tetragonal ZrNi₂Pt in I4/mmm by ML-r²SCAN → Im ε_inter at ħω = 1 eV 24
HfZrCuNi in Imma by ML-r²SCAN → Im ε_inter at ħω = 1 eV 41